Estimates, from a fitted model

Columns: ML-estimated polycrystalline bulk modulus [GPa]; ML-estimated highest phonon frequency [cm⁻¹]; ML-estimated Debye temperature [K]; ML-estimated shear modulus [GPa]; ML-estimated Young modulus [gigapascals]
CaGd2Al2O7, 179 745 587 110 260
BTi2S (P6_3/mmc, hexagonal), 163 613 650 110 270
Hf2P4S5, 35.8 495 260 24 59
Ti6SrO11, 170 729 598 73 190
Cu2.94NNa0.06, 110 641 315 40 100
Ge22Re, 77 293 333 47 110
HoS2, 92 383 309 49 120
C2OsHo2, 153 770 332 75 190